{"formula": "solid solution of sulfur in aluminum at a temperature of 550 K", "xc": "ML-r2SCAN meta-GGA", "free energy of grain boundary segregation [eV]": -1.06}